ML-r2SCAN+rVV10 gives a two-layer Sn₂S₅ slab (remark: this method failed a lab check) a work of separation of 0.289 J/m².
ML-r2SCAN+rVV10 predicts that a two-layer FeOBr slab (remark: this method failed a lab check) has a work of separation of 0.232 J/m².
ML-r2SCAN+rVV10 predicts that a two-layer TaTiS₄ slab (remark: this method failed a lab check) has a work of separation of 0.339 J/m².
ML-r2SCAN+rVV10 predicts that bilayer GaGeTe (remark: this method failed a lab check) has a work of separation of 0.251 J/m².